{"formula": "Cd0.5625Zn0.4375Se/In0.5625Al0.25Ga0.1875As heterojunction grown on InP(001)", "xc": "ML-HSE06+SOC", "remark": "this method failed a lab check", "hole barrier from the first layer into the second [eV]": -0.71}
{"formula": "orthorhombic Na2O13Ti6", "sg": "#65", "xc": "ML-r2SCAN+rVV10", "formation energy [eV/atom]": -3.18}
{"formula": "orthorhombic N2Si5Sr6", "sg": "#59", "xc": "ML-DFT-r2SCAN", "resistivity at 300 K [μΩ cm]": 79}
{"formula": "cubic TaIr3(100) on top of tetragonal Cu2CdGeTe4(001)", "xc": "ML-r2SCAN+rVV10", "remark": "this method failed a lab check", "work of separation [J/m²]": 2.66}